Estimates, from a fitted model

# ML-estimated electron affinity [electronvolts]
CsErZnPdS4 = 2.73
Pt0.997Se0.2S0.8 = 5.03
Cs3RbYF7 = -0.79
InTe4Tl2V = 4.16
Ba4In4Ga2O13 = 3.72
NaSb3As3F25 = 3.51
InH5CI3N2 = 3.64
MgTeC3H10N2 = 2.25
Cd3Ga3As5 = 4.14
MgCu2GeSe4 = 4.37
HgH2C2NCl2 [P-1] = 3.46
CdCu2GeO4 = 4.52
GeH5CBr3N2 = 3.46
ZrS1.94I0.06 [P-3m1] = 5.11
Sn2Te2SeS = 4.58
SrSnSSe = 3.13